{"formula": "NbVB2Se8", "sg": "I4_1/amd, No. 141", "xc": "ML-r²SCAN+rVV10, without spin-orbit coupling, over all directions", "CBM effective mass [m0]": 1.35}